hexagonal CdS(112̄0)/tetragonal CuInSe₂(110) interface / ML-r²SCAN+rVV10 (remark: this method failed a lab check) / work of separation: 0.71 J/m²